Ru2Pt3Au2 (space group Pnma)
functional: ML-DFT (r2SCAN)
shear modulus: 59 GPa

Mg3TeS2 (space group Cmc21)
functional: ML-DD-RSH-CAM with spin-orbit coupling
predicted band gap: 4.49 eV

Sr2RaO3 (space group Cmc21)
functional: ML-DFT (r2SCAN)
mean lattice thermal conductivity with one isotope of each element at 300 K by the Boltzmann equation in r2SCAN: 4.0 W/(m K)

BaSiAs2 (space group C2/c)
functional: ML-r2SCAN+rVV10
shear modulus: 24.4 GPa

non-crystalline Te0.62Si0.2In0.18
functional: ML-r2SCAN+rVV10
remark: a learned potential made the glass
density: 4.91 g/cm³

crystalline TiWN2/amorphous HfO2 gate stack, with 4.5 interfacial O atoms per nm²
functional: ML-DFT (r2SCAN)
remark: a learned potential made the glass; this method failed a lab check
effective work function: 4.89 eV

Cu2CdHfS4 (space group P-42m), evaluated at temperature T = 300 K
functional: ML-DFT (r2SCAN)
isotopically pure lattice thermal conductivity: 2.70 W/(m K)

Ca2GaSbO6 (space group R-3), (10-14)-oriented surface
functional: ML-DFT (r2SCAN)
surface energy: 1.40 J/m²

SiO2 (space group I41/amd), hydrogen at an interstitial site (H(i))
functional: ML-r2SCAN with HSE06 band edges
remark: further charges may be stable
transition level above valence band (+1/0): 5.25 eV

TaCo3 (space group Pm-3m), (111)-oriented surface
functional: ML-RPBE
adsorption energy of CO by RPBE: -1.93 eV

CaNpIn7Fe (space group Pca21)
functional: ML-DFT (r2SCAN)
shear modulus: 27.3 GPa

LaIrPtGa5 (space group Imm2)
functional: ML-DFT (r2SCAN)
shear modulus: 44.2 GPa